Estimated by a model fitted to DFT

surrogate r2SCAN+rVV10 run on L21 Co₂FeAl(111)/half-Heusler LiZnN(110) (remark: this method failed a lab check: work of separation) finished: work of separation (WoS) = 3.01 J m-2
surrogate r2SCAN+rVV10 run on spinel MgSc₂S₄(110)/orthorhombic Sc₂S₃(001) finished: work of separation (WoS) = 0.87 J m-2
surrogate r2SCAN+rVV10 run on Ibam V6Si5(110) on Pnma PdGe(011) finished: work of separation (WoS) = 2.6 J m-2
surrogate r2SCAN+rVV10 run on P4/mcc TaTe4(110) on Fm-3m K2PdCl6(110) (remark: this method failed a lab check: work of separation) finished: work of separation (WoS) = 0.38 J m-2
surrogate r2SCAN+rVV10 run on cubic YPt₃(110)/α-Pt₂Si(112) finished: work of separation (WoS) = 4.34 J m-2
surrogate r2SCAN+rVV10 run on CuAu(101) on Si3N4(10−10) (α-silicon nitride structure) (remark: this method failed its lab check) finished: interfacial cleavage energy = 1.88 J m-2
surrogate r2SCAN+rVV10 run on Cmmm Ta5B6(010) on Pnma Cd2GeAs4(001) (remark: this method failed a lab check: work of separation) finished: work of separation (WoS) = 2.02 J m-2
surrogate r2SCAN+rVV10 run on fcc Cu(100)/monoclinic Pt₆Si₅(001) finished: work of separation (WoS) = 3.25 J m-2
surrogate r2SCAN+rVV10 run on orthorhombic IrGe(001)/cubic ScPt₃(100) finished: work of separation (WoS) = 3.3 J m-2
surrogate r2SCAN+rVV10 run on Pm-3m Ti3AlC(111) on P-3m1 BaMg2As2(0001) (remark: this method failed a lab check: work of separation) finished: work of separation (WoS) = 1.55 J m-2
surrogate r2SCAN+rVV10 run on pyrite-type PdAs₂(111)/bcc Ta(110) finished: work of separation (WoS) = 3.71 J m-2
surrogate r2SCAN+rVV10 run on I4/mmm MoSi2(001) on Fm-3m LaBi(100) finished: work of separation (WoS) = 1.63 J m-2
surrogate r2SCAN+rVV10 run on tetragonal NbAs(001)/rhombohedral Fe₂O₃(101̄1) (remark: this method failed a lab check: work of separation) finished: work of separation (WoS) = 3.57 J m-2
surrogate r2SCAN+rVV10 run on body-centered tetragonal In(101)/rutile RuO₂(100) finished: work of separation (WoS) = 1.68 J m-2
surrogate r2SCAN+rVV10 run on fluorite-type NiSi₂(111)/hexagonal LaGa₂(0001) finished: work of separation (WoS) = 2.61 J m-2
surrogate r2SCAN+rVV10 run on C2/m Hf2Te(100) on I-42d AgGaSe2(101) (remark: this method failed a lab check: work of separation) finished: work of separation (WoS) = 1.26 J m-2
surrogate r2SCAN+rVV10 run on bcc Ta(110)/monoclinic Cu₂SnS₃(010) (remark: this method failed a lab check: work of separation) finished: work of separation (WoS) = 3.44 J m-2
surrogate r2SCAN+rVV10 run on B20 PdGa(110)/hexagonal PtSb(101̄1) finished: work of separation (WoS) = 2.46 J m-2
surrogate r2SCAN+rVV10 run on cubic TiIr₃(100)/trigonal La₂O₂S(011̄1) (remark: this method failed a lab check: work of separation) finished: work of separation (WoS) = 1.86 J m-2
surrogate r2SCAN+rVV10 run on tetragonal YSi₂(101)/tetragonal CoPt(001) finished: work of separation (WoS) = 4.71 J m-2
surrogate r2SCAN+rVV10 run on kagome CoSn(101̄0)/fcc Ag(111) finished: work of separation (WoS) = 2.16 J m-2
surrogate r2SCAN+rVV10 run on cubic SiGe(110)/tetragonal CuInS₂(103) finished: work of separation (WoS) = 1.72 J m-2
surrogate r2SCAN+rVV10 run on cubic CeO₂(111)/tetragonal TlInSe₂(211) finished: work of separation (WoS) = 0.52 J m-2
surrogate r2SCAN+rVV10 run on spinel MgSc₂S₄(110)/cubic NbRuSb(110) finished: work of separation (WoS) = 1.53 J m-2